| Formula | Space group | System | Theory | E_f [eV] |
|---|---|---|---|---|
| W3Y2 | P4/mbm, no. 127 | neutral yttrium vacancy defect, Y-rich growth conditions | ML-DFT-r2SCAN | 2.96 |
| LiBe2AlSe4 | I-4, no. 82 | neutral aluminum vacancy defect, Al-rich growth conditions | ML-r2SCAN+rVV10 | 5.29 |